Properties predicted by machine learning for known or invented materials (not simulated directly).

Crystal  Symmetry  Case  Theory  Valence band maximum below the vacuum level [eV]
In5Li3N6  Cm  (010)-oriented surface  ML-r²SCAN  4.65
MoBiO3  Pnma  (010)-oriented surface  ML-r²SCAN  3.64
LiAlI4  P21/c  (010) surface  ML-r²SCAN+rVV10  6.78
MgCa2GeS4  P3m1  (0001)-oriented surface  ML-r²SCAN  5.39
HfTl2F6  R-3m  (01-12)-oriented surface  ML-r²SCAN  7.45
ordered MgAs0.5P0.5  P2_12_12_1  (010)-oriented surface  ML-r²SCAN  4.48
Nb6Pa4O25  Pnma  (100)-oriented surface  ML-r²SCAN  7.35
TiK2O3  Cmce  (010)-oriented surface  ML-r²SCAN  4.25
HgCsCl3  P3_121  (10-10)-oriented surface  ML-r²SCAN+rVV10  6.71
Zr7ReO16  P1  (11-2) surface  ML-r²SCAN  5.23
Y2Ge2O7  C2/m  (40-3) surface  ML-r²SCAN+rVV10  6.72
ZrHfNa5F13  C2/c  (001)-oriented surface  ML-r²SCAN  8.34
C15H9NO6  P-1  (100)-oriented surface  ML-r²SCAN+rVV10  5.96
BiTlTe2  P-3m1  (10-11)-oriented surface  ML-r²SCAN+rVV10  4.76
Gd2O2Te  I4/mmm  (103)-oriented surface  ML-r²SCAN+rVV10  3.97
PuRb2I6  Fm-3m  (111)-oriented surface  ML-r²SCAN  6.03
Hg6K2O7  P4_2/mnm  (100)-oriented surface  ML-r²SCAN  5.16
BaCsAs  P4/nmm  (001)-oriented surface  ML-r²SCAN+rVV10  1.85
Ca2PbGeTe4  Cm  (40-3) surface  ML-r²SCAN+rVV10  4.74
In3Al8IrO18  P21/m  (100) surface  ML-r²SCAN  4.86
HfCdF6  R-3  (0001)-oriented surface  ML-r²SCAN+rVV10  9.79
In2LaI5  Pnma  (101)-oriented surface  ML-r²SCAN  5.59
Ra4Cu2O7  P21/c  (010) surface  ML-r²SCAN  2.97
Cs2LiPO4  Cmc21  (010) surface  ML-r²SCAN+rVV10  3.77
Ta2Zr2Ni3O12  Pn-3  (100)-oriented surface  ML-r²SCAN+U  6.41
Y2CaSe4  P2/m  (111)-oriented surface  ML-r²SCAN  5.45
Ag2SrS2  I4_1/amd  (001)-oriented surface  ML-r²SCAN  5.06
Mo3Sr2O8  P6_3mc  (10-10)-oriented surface  ML-r²SCAN  3.80
WTiCaO6  P-31c  (2-1-12)-oriented surface  ML-r²SCAN  7.47
CuBiOS  P4/nmm  (102)-oriented surface  ML-r²SCAN  4.00
La2In2SnTe5Au2O2  P-1  (111)-oriented surface  ML-r²SCAN+rVV10  4.80
TiBaO3  P6_3/mmc  (10-14)-oriented surface  ML-r²SCAN  5.58